Estimated by a model fitted to DFT

formula, theory, remark, interface separation energy [J m⁻²]
Pm-3n Nb3Ge(100) on Fm-3m SrCl2(110), ML-predicted r2SCAN+rVV10, this method failed a lab check: work of separation, 0.76
I4/m Ti4O5 (100) on a Fm-3m gold (111) substrate, ML-predicted r2SCAN+rVV10, -, 2.36
P21/c MoO2(010) on Pm-3m ZrRh3(111), ML-predicted r2SCAN+rVV10, -, 2.81
Pnnm chromium tetraboride (001) on a P63/mmc cobalt (10-10) substrate, ML-predicted r2SCAN+rVV10, -, 4.41